silicon-selenium-sulfur glass (46 at.% Si, 40 at.% Se and 14 at.% S) / ML-r²SCAN+rVV10 (remark: a learned potential made the glass) / formation energy per atom: -0.31 eV/atom
Al2 As2 C5 Hf2 Nb1 Ti8 (Cm) / ML-r²SCAN / enthalpy of formation: -0.90 eV/atom
Sr1 Ta2 (Fd-3m), Ta–Sr exchange defect, charge: 0 / ML-r²SCAN / formation energy of a close antisite pair: 2.65 eV
ML GeSe/NbN(100) interface / ML-r²SCAN+rVV10 with HSE06 band edges (remark: this method failed a lab check) / n-type SBH: 0.46 eV
ZrSi3P2 (P63/mmc) / ML-GGA-PBEsol / room-temperature resistivity: 27.1 μΩ·cm
Ga0.375In0.625P/Ga0.125Al0.875As heterojunction, (001) orientation, at the in-plane lattice constant of GaAs / ML-HSE06 + spin-orbit coupling (remark: this method failed a lab check) / conduction band offset Ec(Al0.875Ga0.125As) − Ec(In0.625Ga0.375P): 0.17 eV
tin-germanium-arsenic-selenium glass (5 at.% Sn, 39 at.% Ge, 20 at.% As and 36 at.% Se) / ML-r²SCAN with HSE06's shift (remark: a learned potential made the glass; this method failed a lab check) / predicted E_Tauc: 0.66 eV
trigonal Ag2BaS2(0001) with a cubic Si(110) overlayer / ML-r²SCAN+rVV10 (remark: this method failed a lab check) / work of separation: 1.16 J m-2
CaSi on GaN(10-10) / ML-r²SCAN / γ_int: 0.74 J m-2
Al3 La10 N2 Sn3 (P6_3/mcm), (10-11)-oriented surface / ML-r²SCAN / surface energy: 0.91 J m-2
rhombohedral CaSnF6(01-12) with a SiC(111)B (F-43m) overlayer / ML-r²SCAN+rVV10 (remark: this method failed a lab check) / work of separation: 1.42 J m-2
amorphous P19Ge24Te57 / ML-r²SCAN (remark: a learned potential made the glass) / static dielectric constant ε0: 27.1